Task: estimate the ML-r2SCAN shifted to the HSE06 gap result for SrSb2(P2O7)2 in C2/c.
Answer: real part of the complex refractive index at 589 nm 1.8